| Crystal | Theory | Remark | Work of separation (WoS) [J/m²] |
|---|---|---|---|
| F-43m AlP(110) on I-42d CuAlSe2(110) | ML-r²SCAN+rVV10 | this method failed a lab check | 1.77 |
| P2_13 PdGa(100) on top of P-3m1 SnS2(0001) | ML-r²SCAN+rVV10 | this method failed a lab check | 0.76 |
| Pnma YAlO3(100) on R-3 ZnTiO3(10-14) | ML-r²SCAN+rVV10 | this method failed a lab check | 2.06 |
| Fm-3m CsH(100) on P42/mbc PdSe(110) | ML-r²SCAN+rVV10 | this method failed a lab check | 0.59 |
| Fm-3m ZrO2(110) on top of Pm-3m VIr3(110) | ML-r²SCAN+rVV10 | this method failed a lab check | 3.22 |
| Pm-3m YB6(110) on top of Pm-3m TiRe(100), coincidence cell 2 | ML-r²SCAN+rVV10 | this method failed a lab check | 5.33 |
| Fm-3m YSb(100) on top of Fd-3m YRh2(100) | ML-r²SCAN+rVV10 | this method failed a lab check | 2.23 |
| R-3m RbLuSe2(10-14) on top of I-42d ZnSiAs2(110) | ML-r²SCAN+rVV10 | this method failed a lab check | 0.46 |
| P4/nmm CaHCl(001) on top of Pnma SnSe(100) | ML-r²SCAN+rVV10 | this method failed a lab check | 0.25 |
| Fm-3m Pt(111) on top of R-3m RbYS2(0001), coincidence cell 2 | ML-r²SCAN+rVV10 | this method failed a lab check | 0.55 |
| I4/mmm TiAl3(101) on top of Fm-3m Li3Sb(110), coincidence cell 3 | ML-r²SCAN+rVV10 | this method failed a lab check | 1.52 |
| Fm-3m CoSi2(111) on top of Pnma BaCu2Se2(100) | ML-r²SCAN+rVV10 | this method failed a lab check | 1.74 |
| P2_1/m TiS3(001) on top of Pa-3 RuSe2(100) | ML-r²SCAN+rVV10 | this method failed a lab check | 0.48 |
| P6_3mc GaN(11-20) on top of P-4m2 Si3Ge(210) [diamond structure (310)] | ML-r²SCAN+rVV10 | this method failed a lab check | 2.15 |
| F-43m CdS(100) on top of Pmc2_1 AlInN2(100) [wurtzite (11-20)] | ML-r²SCAN+rVV10 | this method failed a lab check | 1.48 |
| Pnma Mg2SiO4(100) on top of Pnnm OsP2(001) | ML-r²SCAN+rVV10 | this method failed a lab check | 1.19 |
| R-3m RbLaO2(0001) on top of Fd-3m Ge(111) | ML-r²SCAN+rVV10 | this method failed a lab check | 0.43 |
| Pnma SnSe(100) on top of F-43m InP(111)B | ML-r²SCAN+rVV10 | this method failed a lab check | 0.63 |
| Im-3m Na(110) on top of P6_3/mmc MnSb(10-10) | ML-r²SCAN+rVV10 | this method failed a lab check | 1.17 |
| P-6m2 GaSe(0001) on top of Pmc2_1 ScAlN2(010) [wurtzite (10-10)], coincidence cell 2 | ML-r²SCAN+rVV10 | this method failed a lab check | 0.54 |
| Pm-3n Nb3Sn(100) on top of P4/nmm SnO(001) | ML-r²SCAN+rVV10 | this method failed a lab check | 1.40 |
| R-3c Al2O3(0001) on P3121 GaAsO4(01-12) | ML-r²SCAN+rVV10 | this method failed a lab check | 1.49 |
| P2_1/m ZrTe3(001) on top of P-1 Fe3Al2Si3(001) | ML-r²SCAN+rVV10 | this method failed a lab check | 1.36 |
| P-4m2 AlInAs2(001) [zincblende (100)] on top of P6_3/mcm Zr5Al3C(0001) | ML-r²SCAN+rVV10 | this method failed a lab check | 2.53 |
| Fm-3m Rb2S(110) on top of R-3m Sr2NI(10-14) | ML-r²SCAN+rVV10 | this method failed a lab check | 0.40 |
| Pnma YF3(101) on top of I-42d CuAlSe2(110) | ML-r²SCAN+rVV10 | this method failed a lab check | 0.77 |
| P2_13 CoSi(110) on top of Pbcn MgTe2O5(001) | ML-r²SCAN+rVV10 | this method failed a lab check | 0.82 |
| P213 RuGe(100) on Pnma SrV2O6(001) | ML-r²SCAN+rVV10 | this method failed a lab check | 0.99 |
| I4_1/amd TbAsO4(100) on top of C2/m HgCdO2(11-1) | ML-r²SCAN+rVV10 | this method failed a lab check | 0.86 |
| Pnma SrRuO3(100) on top of P4mm BaTiO3(110) | ML-r²SCAN+rVV10 | this method failed a lab check | 3.14 |
| Pm-3m YPt3(100) on top of Fd-3m HfMo2(100) | ML-r²SCAN+rVV10 | this method failed a lab check | 5.47 |
| Fddd TiGe2(111) on top of P4_2/mnm MgTa2O6(101) | ML-r²SCAN+rVV10 | this method failed a lab check | 0.72 |